Estimated by a model fitted to DFT

Task: estimate the ML-HSE06 result for the Pd_Si-C_i pair in diamond cubic Si.
Answer: binding energy (positive if they attract) (between neutral defects) 1.6 eV

Q: What does ML-estimated HSE06 give for a V_O vacancy beside a W atom occupying an In site in bixbyite In2O3?
A: The neutral complex dissociation energy is 0.15 eV.

Q: What does ML-estimated HSE06 give for the Be_i defect with F on the Ge sublattice as its nearest neighbour in zinc-blende SiGe (an ordered alloy)?
A: The binding energy (positive if they attract) (between neutral defects) is 1.83 eV.

Task: estimate the surrogate HSE06 result for Mg on Si's site next to Y on Si's site in α-quartz SiO2 in P3221.
Answer: neutral complex dissociation energy 2.99 eV

Task: estimate the estimated HSE06 result for the 1NN complex of substitutional Ba on the C site with an interstitial K atom in 4H-SiC.
Answer: binding energy when E_F lies at the conduction band's bottom 1.41 eV

Task: estimate the ML-predicted HSE06 result for one K atom in place of a host Zn atom and Ti occupying one Zn site on neighbouring sites in sphalerite (ZnS).
Answer: binding energy of the complex formed via K_Zn(-1) + Ti_Zn(0) → K_Zn–Ti_Zn(-1) 0.14 eV

Q: What does ML-HSE06 give for a Cr atom at an interstitial site beside a Zr atom occupying a Zn site in wurtzite ZnO in P63mc?
A: The association energy for Zr_Zn(+2) + Cr_i(0) → Zr_Zn–Cr_i(+2) is 0.28 eV.

Q: What does estimated HSE06 give for a complex of Nb in place of one In atom and an O vacancy in InGaZnO4 in P2/m (an ordered alloy)?
A: The charge-conserving binding energy for Nb_In(+2) + v_O(+2) → Nb_In–v_O(+4) is -0.96 eV.

Q: What does ML-estimated HSE06 give for Ca on Al's site next to interstitial Cl in alpha-Al2O3?
A: The neutral complex dissociation energy is 3.28 eV.

Q: What does estimated HSE06 give for a nearest-neighbor pair of a N_i interstitial and zinc at an aluminum site in wurtzite AlN?
A: The energy lowering upon pairing, Zn_Al(-1) + N_i(-1) → Zn_Al–N_i(-2) is -0.47 eV.

Task: estimate the estimated HSE06 result for Ti on the Hf sublattice directly beside substitutional Nb on the Hf site in monoclinic HfO2.
Answer: binding energy (positive if they attract) (Nb_Hf(-1) + Ti_Hf(-2) → Nb_Hf–Ti_Hf(-3)) -0.35 eV

Q: What does ML-HSE06 give for a complex of In at a Mo site and Mn replacing a Mo atom in 2H-MoS2 in P63/mmc?
A: The binding energy (positive if they attract) (In_Mo(-1) + Mn_Mo(0) → In_Mo–Mn_Mo(-1)) is 0.66 eV.